Formula, Method, Remark, Result
Si0.96875Ge0.03125/Ge heterojunction on a (110) GaAs substrate, ML-HSE06 with spin–orbit coupling, this method failed a lab check, conduction band discontinuity ΔEc (positive if higher in Ge) 0.45 eV
Hg0.5625Zn0.3125Mg0.125Se/Zn0.375Cd0.625Se heterojunction on a (001) InP substrate, ML-HSE06 with spin–orbit coupling, this method failed a lab check, conduction band discontinuity ΔEc (positive if higher in Zn0.375Cd0.625Se) 0.61 eV
GaSb/Al0.8125Ga0.1875As0.4375Sb0.5625 heterojunction on a (001) Al0.5625Ga0.4375Sb substrate, ML-HSE06 with spin–orbit coupling, this method failed a lab check, conduction band discontinuity ΔEc (positive if higher in Al0.8125Ga0.1875As0.4375Sb0.5625) 0.20 eV
ZnTe/Al0.4375Ga0.5625Sb heterojunction on a (001) GaSb substrate, ML-HSE06 with spin–orbit coupling, this method failed a lab check, conduction band discontinuity ΔEc (positive if higher in Al0.4375Ga0.5625Sb) -0.23 eV
AlAs0.5Sb0.5/GaAs0.875Sb0.125 heterojunction on a (001) Si0.625Ge0.375 substrate, ML-HSE06 with spin–orbit coupling, this method failed a lab check, conduction band discontinuity ΔEc (positive if higher in GaAs0.875Sb0.125) 0.07 eV
GaAs/Si0.75Ge0.25 heterojunction on a (110) GaAs substrate, ML-HSE06 with spin–orbit coupling, this method failed a lab check, conduction band discontinuity ΔEc (positive if higher in Si0.75Ge0.25) -0.28 eV
In0.3125Al0.5Ga0.1875N/InN heterojunction on a (0001) GaN substrate, ML-HSE06 with spin–orbit coupling, this method failed a lab check, conduction band discontinuity ΔEc (positive if higher in InN) -1.02 eV
ZnTe/Zn0.25Mg0.75Te heterojunction on a (001) Cd0.8125Mg0.1875Te substrate, ML-HSE06 with spin–orbit coupling, this method failed a lab check, conduction band discontinuity ΔEc (positive if higher in Zn0.25Mg0.75Te) 0.37 eV
In0.3125Ga0.6875As/AlAs0.8125P0.1875 on In0.5Ga0.5As(001), ML-HSE06 with spin–orbit coupling, this method failed a lab check, conduction band discontinuity ΔEc (positive if higher in AlAs0.8125P0.1875) 0.47 eV
In0.8125Ga0.1875As0.875Sb0.125/InAs0.9375Sb0.0625 heterojunction on a (110) ZnTe substrate, ML-HSE06 with spin–orbit coupling, this method failed a lab check, conduction band discontinuity ΔEc (positive if higher in InAs0.9375Sb0.0625) 0.00 eV
Al0.625Ga0.375As0.8125P0.1875/AlAs0.3125P0.6875 heterojunction on a (001) GaAs substrate, ML-HSE06 with spin–orbit coupling, this method failed a lab check, conduction band discontinuity ΔEc (positive if higher in AlAs0.3125P0.6875) -0.42 eV
AlAs0.75Sb0.25/In0.125Al0.875As0.4375Sb0.5625 on GaAs0.3125Sb0.6875(001), ML-HSE06 with spin–orbit coupling, this method failed a lab check, conduction band discontinuity ΔEc (positive if higher in In0.125Al0.875As0.4375Sb0.5625) 0.32 eV
AlAs0.8125P0.1875/In0.3125Al0.6875As heterojunction on a (001) Si0.125Ge0.875 substrate, ML-HSE06 with spin–orbit coupling, this method failed a lab check, conduction band discontinuity ΔEc (positive if higher in In0.3125Al0.6875As) 0.22 eV
In0.3125Ga0.6875As/Hg0.6875Mg0.3125S0.25Se0.75 on In0.125Ga0.875As(001), ML-HSE06 with spin–orbit coupling, this method failed a lab check, conduction band discontinuity ΔEc (positive if higher in Hg0.6875Mg0.3125S0.25Se0.75) -0.61 eV
CdSe/CdS heterojunction on a (001) Zn0.25Cd0.75Se substrate, ML-HSE06 with spin–orbit coupling, this method failed a lab check, conduction band discontinuity ΔEc (positive if higher in CdS) 0.15 eV
GaAs0.6875P0.3125/GaAs0.8125Sb0.1875 heterojunction on a (110) InP substrate, ML-HSE06 with spin–orbit coupling, this method failed a lab check, conduction band discontinuity ΔEc (positive if higher in GaAs0.8125Sb0.1875) -0.02 eV
In0.9375Al0.0625As0.375P0.625/Al0.5Ga0.5As heterojunction on a (001) GaAs substrate, ML-HSE06 with spin–orbit coupling, this method failed a lab check, conduction band discontinuity ΔEc (positive if higher in Al0.5Ga0.5As) 0.64 eV
InP/Hg0.3125Zn0.5625Cd0.125S0.125Se0.875 on AlP0.3125Sb0.6875(001), ML-HSE06 with spin–orbit coupling, this method failed a lab check, conduction band discontinuity ΔEc (positive if higher in Hg0.3125Zn0.5625Cd0.125S0.125Se0.875) -0.33 eV
InP/InAs0.3125P0.6875 heterojunction on a (001) In0.5Al0.5As substrate, ML-HSE06 with spin–orbit coupling, this method failed a lab check, conduction band discontinuity ΔEc (positive if higher in InAs0.3125P0.6875) -0.15 eV
GaSb/In0.375Al0.625P heterojunction on a (110) GaSb substrate, ML-HSE06 with spin–orbit coupling, this method failed a lab check, conduction band discontinuity ΔEc (positive if higher in In0.375Al0.625P) -0.42 eV
In0.375Ga0.625As0.625P0.375/Al0.6875Ga0.3125As0.6875Sb0.3125 heterojunction on a (001) AlAs substrate, ML-HSE06 with spin–orbit coupling, this method failed a lab check, conduction band discontinuity ΔEc (positive if higher in Al0.6875Ga0.3125As0.6875Sb0.3125) 0.36 eV
AlP/Zn0.1875Cd0.5Mg0.3125S0.4375Se0.5625 on InP(001), ML-HSE06 with spin–orbit coupling, this method failed a lab check, conduction band discontinuity ΔEc (positive if higher in Zn0.1875Cd0.5Mg0.3125S0.4375Se0.5625) -0.01 eV
In0.75Ga0.25As/Cd0.625Mg0.375S0.6875Se0.125Te0.1875 heterojunction on a (001) InP substrate, ML-HSE06 with spin–orbit coupling, this method failed a lab check, conduction band discontinuity ΔEc (positive if higher in Cd0.625Mg0.375S0.6875Se0.125Te0.1875) 0.56 eV
In0.875Al0.125As/MgSe0.6875Te0.3125 heterojunction on a (110) GaSb substrate, ML-HSE06 with spin–orbit coupling, this method failed a lab check, conduction band discontinuity ΔEc (positive if higher in MgSe0.6875Te0.3125) 1.26 eV
Zn0.375Cd0.3125Mg0.3125Se/InP heterojunction on a (001) InP substrate, ML-HSE06 with spin–orbit coupling, this method failed a lab check, conduction band discontinuity ΔEc (positive if higher in InP) -0.21 eV
In0.9375Al0.0625As/GaAs0.3125Sb0.6875 heterojunction on a (001) GaAs0.125Sb0.875 substrate, ML-HSE06 with spin–orbit coupling, this method failed a lab check, conduction band discontinuity ΔEc (positive if higher in GaAs0.3125Sb0.6875) 0.50 eV
In0.3125Ga0.6875As0.8125P0.1875/In0.5625Al0.4375P heterojunction on a (001) InP substrate, ML-HSE06 with spin–orbit coupling, this method failed a lab check, conduction band discontinuity ΔEc (positive if higher in In0.5625Al0.4375P) 0.57 eV
InAs0.0625P0.9375/AlAs on GaAs(001), ML-HSE06 with spin–orbit coupling, this method failed a lab check, conduction band discontinuity ΔEc (positive if higher in AlAs) 0.34 eV
InAs0.5625P0.4375/Al0.5Ga0.5As0.3125Sb0.6875 heterojunction on a (001) InP substrate, ML-HSE06 with spin–orbit coupling, this method failed a lab check, conduction band discontinuity ΔEc (positive if higher in Al0.5Ga0.5As0.3125Sb0.6875) 0.98 eV
In0.1875Ga0.8125Sb/In0.5Ga0.5As0.4375Sb0.5625 heterojunction on a (110) InAs0.25P0.75 substrate, ML-HSE06 with spin–orbit coupling, this method failed a lab check, conduction band discontinuity ΔEc (positive if higher in In0.5Ga0.5As0.4375Sb0.5625) -0.27 eV
GaAs/Al0.6875Ga0.3125As0.4375P0.5625 heterojunction on a (110) Sn substrate, ML-HSE06 with spin–orbit coupling, this method failed a lab check, conduction band discontinuity ΔEc (positive if higher in Al0.6875Ga0.3125As0.4375P0.5625) 0.48 eV
In0.4375Ga0.5625Sb/In0.4375Al0.5625As0.1875Sb0.8125 heterojunction on a (110) InAs substrate, ML-HSE06 with spin–orbit coupling, this method failed a lab check, conduction band discontinuity ΔEc (positive if higher in In0.4375Al0.5625As0.1875Sb0.8125) 0.30 eV